compound, space group, case, theory, remark, result
amorphous Al91Hf9 oxynitride with 50% N, -, -, ML-r2SCAN, a learned potential made the glass, static dielectric constant ε_0 11
BiCdO2Cl, I-4m2, (001) surface, ML-r²SCAN+rVV10, -, surface formation energy 0.4 J m⁻²
Ta4O5, P42/nmc, "neutral Ta vacancy, Ta-rich", ML-r2SCAN, -, defect formation enthalpy ΔH_f 2.3 eV
(0001) Ag2Cu3Mn3Pd4Y surface, R-3m, -, ML-RPBE, -, ΔE_O (RPBE) -0.2 eV
TaB(010) [Cmcm] on a Ca2Ge(110) [Fm-3m] substrate, -, -, ML-r²SCAN+rVV10 with HSE06 band edges, this method failed a lab check, Schottky barrier to the conduction band 0.2 eV
As2Cs3KO5, Cm, -, ML-r²SCAN+rVV10, -, effective mass of electrons 1.5 m_e
Zr3Pd10PtW, R3m, -, ML-r2SCAN, -, bulk modulus B 200 GPa
(001) Co4LaPt5Si3 surface, P2/m, -, ML-r2SCAN, -, electron work function 3.8 eV